# Learned estimates of DFT results for known or invented materials (not first-principles results)

Calculations on amorphous As$_{50}$Te$_{23}$Se$_{27}$ (at.%) with ML-r²SCAN (remark: a learned potential made the glass) yield a static dielectric constant of 16.4.